Estimates from a network trained on simulations (not simulated directly)

Li₈Pa₂Mn₃SeO₁₆ (P1, triclinic), (112) slab by ML-r2SCAN+U => surface formation energy 0.79 J/m2
hafnium molybdate (C2/c, monoclinic), Cl(O), in the growth regime where the defect forms most readily by ML-r2SCAN with HSE06 band edges (remark: further charges may be stable) => defect formation enthalpy with the Fermi energy at midgap 0.67 eV